Surrogate-model predictions

{"compound": "Cu2CdSnTe4(001) on MgSe2(110)", "method": "ML-estimated r2SCAN+rVV10", "work of separation [J m⁻²]": 0.48}
{"compound": "I4/mmm In(101) on R-3c InF3(0001)", "method": "ML-estimated r2SCAN+rVV10", "remark": "this method failed a lab check: work of separation", "work of separation [J m⁻²]": 0.62}
{"compound": "V2O5(001) on MgCl2(0001)", "method": "ML-estimated r2SCAN+rVV10", "work of separation [J m⁻²]": 0.17}
{"compound": "Y5Ge3(0001) on rhombohedral Al2O3(0001)", "method": "ML-estimated r2SCAN+rVV10", "remark": "this method failed a lab check: work of separation", "work of separation [J m⁻²]": 2.78}
{"compound": "TiSi2(001) (Fddd) on ZrS2(0001)", "method": "ML-estimated r2SCAN+rVV10", "remark": "this method failed a lab check: work of separation", "work of separation [J m⁻²]": 0.8}
{"compound": "Ir(110) on MgO(100)", "method": "ML-estimated r2SCAN+rVV10", "remark": "this method failed a lab check: work of separation", "work of separation [J m⁻²]": 1.2}
{"compound": "P4/mmm FeNi(100) on Pa-3 MgTe2(110)", "method": "ML-estimated r2SCAN+rVV10", "remark": "this method failed a lab check: work of separation", "work of separation [J m⁻²]": 1.9}
{"compound": "Pd(111) on ScN(001) (rock salt structure)", "method": "ML-estimated r2SCAN+rVV10", "remark": "this method failed its lab check", "work of separation [J m⁻²]": 2.16}
{"compound": "Mo(110) on TlAlF4(001)", "method": "ML-estimated r2SCAN+rVV10", "remark": "this method failed a lab check: work of separation", "work of separation [J m⁻²]": 0.38}
{"compound": "Ta6S(10-1) on cubic CuI(110)", "method": "ML-estimated r2SCAN+rVV10", "remark": "this method failed a lab check: work of separation", "work of separation [J m⁻²]": 1.59}
{"compound": "P6/mmm SrPd5(10-10) on Pm-3m ScRh3(100)", "method": "ML-estimated r2SCAN+rVV10", "work of separation [J m⁻²]": 3.67}
{"compound": "Ru(0001) on AlInN2(010) [wurtzite (10-10)]", "method": "ML-estimated r2SCAN+rVV10", "remark": "this method failed a lab check: work of separation", "work of separation [J m⁻²]": 2.71}
{"compound": "P-3m1 TiSe2(0001) on F-43m SiC(111)B", "method": "ML-estimated r2SCAN+rVV10", "remark": "this method failed a lab check: work of separation", "work of separation [J m⁻²]": 0.86}
{"compound": "RuS2(100) on YN(100)", "method": "ML-estimated r2SCAN+rVV10", "work of separation [J m⁻²]": 0.89}
{"compound": "CoGe2(110) on LaGa2(10-11)", "method": "ML-estimated r2SCAN+rVV10", "work of separation [J m⁻²]": 2.44}
{"compound": "TiB(001) on AlInAs2(001) [zincblende (100)]", "method": "ML-estimated r2SCAN+rVV10", "remark": "this method failed a lab check: work of separation", "work of separation [J m⁻²]": 2.65}
{"compound": "Pmmn TaNi3(010) on Pm-3m ZrIr3(100)", "method": "ML-estimated r2SCAN+rVV10", "work of separation [J m⁻²]": 5.24}
{"compound": "NaLuS2(0001) on Na2S(111)", "method": "ML-estimated r2SCAN+rVV10", "work of separation [J m⁻²]": 0.66}
{"compound": "hexagonal La(0001) on Ni3Si(111)", "method": "ML-estimated r2SCAN+rVV10", "work of separation [J m⁻²]": 3.2}
{"compound": "MoGe2(001) on Ta3B2(100)", "method": "ML-estimated r2SCAN+rVV10", "work of separation [J m⁻²]": 5.75}
{"compound": "orthorhombic CaSnO3(001) on Ge3N4(10-10)", "method": "ML-estimated r2SCAN+rVV10", "work of separation [J m⁻²]": 2.13}
{"compound": "Pm-3m HoRh(110) on F-43m GaP(110)", "method": "ML-estimated r2SCAN+rVV10", "remark": "this method failed a lab check: work of separation", "work of separation [J m⁻²]": 2.2}
{"compound": "Pm-3n Cr3Si(100) on P42/mnm MgF2(110)", "method": "ML-estimated r2SCAN+rVV10", "remark": "this method failed a lab check: work of separation", "work of separation [J m⁻²]": 0.8}
{"compound": "Fm-3m Pt(111) on P-31m InSiTe3(0001)", "method": "ML-estimated r2SCAN+rVV10", "remark": "this method failed a lab check: work of separation", "work of separation [J m⁻²]": 1.33}
{"compound": "Y2BiO2(001) on CaCl2(110)", "method": "ML-estimated r2SCAN+rVV10", "remark": "this method failed a lab check: work of separation", "work of separation [J m⁻²]": 0.69}
{"compound": "Cr(100) on CoGe2(111)", "method": "ML-estimated r2SCAN+rVV10", "work of separation [J m⁻²]": 3.12}
{"compound": "Fm-3m CaF2(110) on Fddd Sc2Se3(001)", "method": "ML-estimated r2SCAN+rVV10", "work of separation [J m⁻²]": 0.84}
{"compound": "Pa-3 FeS2(100) on I-4 Cu2ZnSnS4(100)", "method": "ML-estimated r2SCAN+rVV10", "work of separation [J m⁻²]": 0.92}
{"compound": "P63/mcm Hf5Si3(0001) on Pm-3m ZrIr3(100)", "method": "ML-estimated r2SCAN+rVV10", "work of separation [J m⁻²]": 5.32}
{"compound": "Mo2B(001) on NbAs(001)", "method": "ML-estimated r2SCAN+rVV10", "work of separation [J m⁻²]": 5.08}
{"compound": "Pm-3m TbMg(110) on Pnnm CrB4(100)", "method": "ML-estimated r2SCAN+rVV10", "work of separation [J m⁻²]": 3.86}
{"compound": "TmAu(100) on TaO2(110)", "method": "ML-estimated r2SCAN+rVV10", "work of separation [J m⁻²]": 2.78}